Calculated results with some random noise added

approximate HSE06 predicts that a tantalum-for-hafnium substitution paired with a silicon-for-hafnium substitution in monoclinic HfO2 (P2_1/c, no. 14) has a (+/2+) CTL above the VBM of 0.92 eV.